Surrogate-model predictions

SiC (P63mc), Mn migration by the interstitial mechanism, 4H, charge +3 by ML-estimated r2SCAN → diffusion barrier 2.88 eV